Formula & Space group & Functional & Spin-splitting energy ΔE (CB) [meV] \\
\hline
KNa$_{2}$HCl$_{2}$ & P2$_{1}$/m & ML-r2SCAN + spin-orbit coupling & 0.0 \\